# A fitted model's guesses (not simulated directly)

When monoclinic C6H6N2OS2 in C2/m, monoclinic is calculated with ML-r2SCAN+rVV10, the hole mass is 4.7 m_e.

We ran an ML model of the study of a defect (r2SCAN+rVV10, against HSE06's band edges) on an As_Se center in tetragonal Ag2GeMgSe4 in I-4, tetragonal (remark: further charges may be stable) and found that its defect's formation energy in mid-gap, under the growth that favours it is 1.31 eV.

We ran ML-r²SCAN on the dilute limit of As doping in 3C-silver and found that its heat of solution from its element is 0.39 eV.

We ran ML-r²SCAN on the (010) surface of Hg9In14GeS32 in Cmm2 and found that its surface energy is 0.37 J/m2.

We ran ML-r²SCAN on rhombohedral Ca2MgNi9 in R-3m, rhombohedral and found that its plasma frequency is 3.24 eV.

When SiO2-B2O3-WO3 glass (20.1 mol% WO3 and 11.7 mol% B2O3, balance SiO2) is calculated with ML-r2SCAN with HSE06's shift (remark: a learned potential made the glass; this method failed a lab check), the estimated Tauc gap is 4.83 eV.

We ran ML-HSE06+D3 on rhombohedral LaSb3Te6 in R3m, rhombohedral and found that its estimated band gap is 0.67 eV.

We ran ML-r2SCAN with HSE06 band edges on the InGaP2(001)/Ru2Si interface (remark: this method failed a lab check) and found that its electron barrier is 0.81 eV.

We ran ML-r2SCAN with HSE06 band edges on the diamond(100)/MoN interface (remark: this method failed a lab check) and found that its electron barrier is 4.13 eV.

We ran ML-r²SCAN on monoclinic Ba3Ca2Ge2N6 in C2/m, monoclinic and found that its formation energy is -0.81 eV/atom.

We ran ML-HSE on Tm(OH)2Cl in P21/m (remark: 4f levels left out) and found that its estimated band gap is 6.31 eV.

When the defect chalcopyrite ZnAl2Se4(001)/orthorhombic Sb2Se3(100) heterointerface is calculated with ML-r2SCAN+rVV10 with HSE06 band edges, the valence offset (film less substrate) is -0.10 eV.

When cubic Ca(111)/β-In2S3(001) is calculated with ML-r2SCAN+rVV10 with HSE06 band edges (remark: this method failed a lab check), the electron barrier is -0.18 eV.

We ran ML-HSE on a Vac_Ge center in tetragonal GeLi2Se4Sr in I-42m, tetragonal (remark: further charges may be stable) and found that its transition level above valence band (+1/0) is 1.11 eV.

We ran ML-RPBE on the (10-10) facet of trigonal Cs3Hf12N16 in P321, trigonal and found that its adsorption energy of H by RPBE is -0.74 eV.

We ran ML-HSE on MnIn2GaSb2O9 in Pca21 and found that its estimated band gap is 1.96 eV.